Estimated by a model fitted to DFT

According to ML-r2SCAN+rVV10, the fcc Pd (100)/bcc W (100) interface has a work of separation of 5.23 J/m².